# Output of a DFT surrogate for possibly hypothetical materials

ML-HSE06 + spin-orbit coupling run on InAsP (P content 87.5%)/Hg0.1875Zn0.375Cd0.125Mg0.3125S heterojunction on a (001) GaP0.375Sb0.625 substrate (remark: this method failed a lab check) finished: conduction band offset ΔEc (positive if lower in the first layer) = 0.13 eV
ML-r²SCAN+rVV10 with HSE06 band edges run on cubic GeTe(110) deposited on rhombohedral AlF3(11-20) finished: valence band offset ΔEv (positive if lower in the substrate) = 7.04 eV